Surrogate-model predictions for known or invented materials:

HfSc/ZrO₂ interface, with 7 interfacial O atoms per nm²; ML-DFT (r2SCAN) (remark: a learned potential made the glass; this method failed a lab check); effective work function 3.51 eV
crystalline Zr3Nb on amorphous HfO2 with 2 O/nm² between them; ML-DFT (r2SCAN) (remark: a learned potential made the glass; this method failed a lab check); effective work function 3.58 eV
Ti3Cd on amorphous SiO2; ML-DFT (r2SCAN) (remark: a learned potential made the glass; this method failed a lab check); effective work function 3.77 eV
TcSi₃/ZrO₂ interface; ML-DFT (r2SCAN) (remark: a learned potential made the glass; this method failed a lab check); effective work function 3.91 eV
Cu₃Sb/ZrO₂ interface, with 4.5 interfacial O atoms per nm²; ML-DFT (r2SCAN) (remark: a learned potential made the glass; this method failed a lab check); effective work function 4.95 eV
largely disordered Lu₃Pd/Al₂O₃ interface, with 7 interfacial O atoms per nm²; ML-DFT (r2SCAN) (remark: a learned potential made the glass; this method failed a lab check); effective work function 3.22 eV
crystalline VNi on amorphous Al2O3; ML-DFT (r2SCAN) (remark: a learned potential made the glass; this method failed a lab check); effective work function 4.27 eV
largely disordered Zr₃Ba/HfO₂ interface, with 2 interfacial O atoms per nm²; ML-DFT (r2SCAN) (remark: a learned potential made the glass; this method failed a lab check); effective work function 3.32 eV
Zr3Al on amorphous HfO2; ML-DFT (r2SCAN) (remark: a learned potential made the glass; this method failed a lab check); effective work function 3.50 eV
Hf/HfSiO₄ interface; ML-DFT (r2SCAN) (remark: a learned potential made the glass; this method failed a lab check); effective work function 3.89 eV
crystalline Ru₃Ta/HfSiO₄ interface, with 7 interfacial O atoms per nm²; ML-DFT (r2SCAN) (remark: a learned potential made the glass; this method failed a lab check); effective work function 5.24 eV
crystalline HfV on amorphous Al2O3 with 2 O/nm² between them; ML-DFT (r2SCAN) (remark: a learned potential made the glass; this method failed a lab check); effective work function 3.50 eV
crystalline HfAlN2 on amorphous Al2O3; ML-DFT (r2SCAN) (remark: a learned potential made the glass; this method failed a lab check); effective work function 3.44 eV
AlNb on amorphous ZrO2; ML-DFT (r2SCAN) (remark: a learned potential made the glass; this method failed a lab check); effective work function 3.75 eV
CoRu/HfO₂ interface, with 7 interfacial O atoms per nm²; ML-DFT (r2SCAN) (remark: a learned potential made the glass; this method failed a lab check); effective work function 5.34 eV
RuW/HfSiO₄ interface; ML-DFT (r2SCAN) (remark: a learned potential made the glass; this method failed a lab check); effective work function 4.38 eV
largely disordered HfPb/HfO₂ interface; ML-DFT (r2SCAN) (remark: a learned potential made the glass; this method failed a lab check); effective work function 3.54 eV
crystalline W₃Ag/ZrO₂ interface, with 2 interfacial O atoms per nm²; ML-DFT (r2SCAN) (remark: a learned potential made the glass; this method failed a lab check); effective work function 4.09 eV
Mg₃Ir/ZrO₂ interface, with 7 interfacial O atoms per nm²; ML-DFT (r2SCAN) (remark: a learned potential made the glass; this method failed a lab check); effective work function 3.65 eV
Co₃Ga/Al₂O₃ interface; ML-DFT (r2SCAN) (remark: a learned potential made the glass; this method failed a lab check); effective work function 4.25 eV
Au₃Ti/Al₂O₃ interface, with 7 interfacial O atoms per nm²; ML-DFT (r2SCAN) (remark: a learned potential made the glass; this method failed a lab check); effective work function 5.49 eV
largely disordered Zn on amorphous HfO2; ML-DFT (r2SCAN) (remark: a learned potential made the glass; this method failed a lab check); effective work function 3.90 eV
ReMo/SiO₂ interface; ML-DFT (r2SCAN) (remark: a learned potential made the glass; this method failed a lab check); effective work function 4.03 eV
PtSn/SiO₂ interface; ML-DFT (r2SCAN) (remark: a learned potential made the glass; this method failed a lab check); effective work function 4.28 eV
crystalline VC/HfO₂ interface; ML-DFT (r2SCAN) (remark: a learned potential made the glass; this method failed a lab check); effective work function 4.51 eV
Hf₃Cr/HfSiO₄ interface; ML-DFT (r2SCAN) (remark: a learned potential made the glass; this method failed a lab check); effective work function 3.90 eV
largely disordered PbTi on amorphous Al2O3 with 2 O/nm² between them; ML-DFT (r2SCAN) (remark: a learned potential made the glass; this method failed a lab check); effective work function 3.87 eV
largely disordered NiPb/ZrO₂ interface; ML-DFT (r2SCAN) (remark: a learned potential made the glass; this method failed a lab check); effective work function 4.12 eV
Ag₃Ta/HfO₂ interface; ML-DFT (r2SCAN) (remark: a learned potential made the glass; this method failed a lab check); effective work function 3.90 eV
PbPt/SiO₂ interface; ML-DFT (r2SCAN) (remark: a learned potential made the glass; this method failed a lab check); effective work function 3.85 eV
CrTi/Al₂O₃ interface, with 4.5 interfacial O atoms per nm²; ML-DFT (r2SCAN) (remark: a learned potential made the glass; this method failed a lab check); effective work function 3.80 eV
Re₃Pd/ZrO₂ interface; ML-DFT (r2SCAN) (remark: a learned potential made the glass; this method failed a lab check); effective work function 4.37 eV